SrHfCrO6 (Pna21) by ML-r2SCAN => formation energy -2.8 eV/atom
orthorhombic Ba$_{2}$Ni$_{6}$P$_{5}$ (#59) by ML-r2SCAN => formation energy -0.8 eV/atom
trigonal Al(IO$_{3}$)(SeO$_{4}$) (#143) by ML-r2SCAN => formation energy -1.1 eV/atom
Mg2As2O7 (C2/c) by ML-HSE06 => formation energy -1.9 eV/atom
rhombohedral Mn$_{2}$Fe$_{6}$AuO$_{9}$ (#166) by ML-r2SCAN => formation energy -1.5 eV/atom
cubic Mg$_{6}$SnSe$_{8}$ (#225) by ML-r2SCAN+rVV10 => formation energy -1.3 eV/atom
tetragonal MgMnGa$_{4}$Se$_{8}$ (#81) by ML-HSE06 => formation energy -0.9 eV/atom
tetragonal Re$_{2}$SiP$_{2}$ (#116) by ML-r2SCAN => formation energy -0.4 eV/atom
hexagonal Sc$_{3}$Au$_{2}$In$_{3}$ (#189) by ML-r2SCAN => formation energy -0.7 eV/atom
monoclinic Mn$_{2}$ScTaO$_{6}$ (#9) by ML-r2SCAN+U+rVV10 => formation energy -2.9 eV/atom
monoclinic InScSi$_{2}$O$_{7}$ (#5) by ML-r2SCAN => formation energy -3.0 eV/atom
HfTaC (P3m1) by ML-r2SCAN => formation energy -0.7 eV/atom
monoclinic Rb$_{3}$FrCs$_{2}$F$_{6}$ (#12) by ML-r2SCAN => formation energy -2.8 eV/atom
rhombohedral Bi$_{4}$Te$_{2}$Ru$_{3}$ (#148) by ML-r2SCAN => formation energy 0.0 eV/atom
Sc2Zn2Ga3Al (Cm) by ML-r2SCAN => formation energy -0.5 eV/atom
orthorhombic Ho$_{2}$IrO$_{6}$ (#61) by ML-r2SCAN+rVV10 => formation energy -2.6 eV/atom
rhombohedral Cs$_{4}$YHfGe$_{4}$O$_{12}$ (#166) by ML-r2SCAN+rVV10 => formation energy -2.4 eV/atom
rhombohedral ScSbO$_{3}$ (#160) by ML-r2SCAN => formation energy -2.6 eV/atom
monoclinic KSc$_{2}$InS$_{4}$ (#10) by ML-r2SCAN => formation energy -1.7 eV/atom
triclinic C$_{13}$H$_{11}$NS$_{2}$ (#2) by ML-r2SCAN+rVV10 => formation energy 0.0 eV/atom
Ni3(IrO4)(Ir2O7) (P21/c) by ML-r2SCAN => formation energy -1.0 eV/atom
tetragonal HfMnMoPd$_{4}$ (#123) by ML-r2SCAN => formation energy -0.5 eV/atom
rhombohedral Am$_{3}$O$_{3}$S (#148) by ML-r2SCAN => formation energy -2.9 eV/atom
orthorhombic Ag$_{2}$In$_{2}$Se$_{3}$S (#63) by ML-r2SCAN+rVV10 => formation energy -0.5 eV/atom